# A fitted model's guesses for real and hypothetical materials (not simulated directly)

Calculations on CGeHfY2 (P4/mmm, #123) with ML-r2SCAN yield an energy width ΔE of the hyperbolic window of 0.000 eV.
Calculations on BReRh2 (R3m, #160) with ML-r2SCAN yield an energy width ΔE of the hyperbolic window of 0.000 eV.
Calculations on Ir4Au3Mg2 (P1) with ML-r2SCAN yield an energy width ΔE of the hyperbolic window of 0.000 eV.
Calculations on La4ZnIn3 (P4/mmm) with ML-r2SCAN yield an energy width ΔE of the hyperbolic window of 0.000 eV.
Calculations on La2Ce3BeAl3Hg9Pd4 (P1) with ML-r2SCAN yield an energy width ΔE of the hyperbolic window of 0.000 eV.
With ML-r2SCAN, we obtain for Ag2AuSr8 (C2/m, #12) an energy width ΔE of the hyperbolic window of 0.000 eV.
With ML-r2SCAN, we obtain for Ag8Cu5Mo (I-4m2, #119) an energy width ΔE of the hyperbolic window of 0.000 eV.
Calculations on CuRu4Zr5 (P4/mmm, #123) with ML-r2SCAN yield an energy width ΔE of the hyperbolic window of 0.000 eV.
Calculations on BeGaRu3Si2Ti2 (I4/mmm, #139) with ML-r2SCAN yield an energy width ΔE of the hyperbolic window of 0.001 eV.
Calculations on Ba2Ir3AuIn4 (P-4m2) with ML-r2SCAN yield an energy width ΔE of the hyperbolic window of 0.000 eV.
Calculations on InSbTe (R-3m, #166) with ML-r2SCAN+rVV10 yield an energy width ΔE of the hyperbolic window of 0.000 eV.
Calculations on C3Ca2N6Zr7 (I4mm, #107) with ML-r2SCAN yield an energy width ΔE of the hyperbolic window of 0.000 eV.